Machine-learning estimates (not simulated directly).

- Ca<sub>2</sub>Cs<sub>3</sub>Br<sub>2</sub>F<sub>5</sub> in I4/mmm: ML-r2SCAN+rVV10 heat of formation -3.30 eV atom⁻¹
- P42/mnm CrO2(100) on P-4m2 Si3Ge(112) [diamond structure (110)]: ML-r2SCAN+rVV10 with HSE06 band edges (remark: this method failed a lab check) n-type SBH 0.64 eV
- film of RhO<sub>2</sub> on O-terminated diamond (111): ML-r2SCAN specific interface energy γ<sub>i</sub> -2.68 J m⁻²
- ScMoF7 in C2/c: ML-r2SCAN+U+rVV10 heat of formation -3.39 eV atom⁻¹
- InGa<sub>2</sub>Hf<sub>2</sub> in P-6m2, (10-11) surface plane: ML-r2SCAN E<sub>surf</sub> 1.38 J m⁻²
- DyFrSe<sub>2</sub> in R-3m: ML-r2SCAN+rVV10 (remark: 4f levels left out) estimated VBM–CBM gap 2.10 eV
- AgAlAs2Se6 (2L): ML-r2SCAN+rVV10 (remark: this method failed a lab check) separation energy per unit area 0.271 J m⁻²
- F-43m BeSe(110) on Fd-3m Si(100): ML-r2SCAN+rVV10 with HSE06 band edges ΔE<sub>v</sub> (BeSe relative to Si) -1.41 eV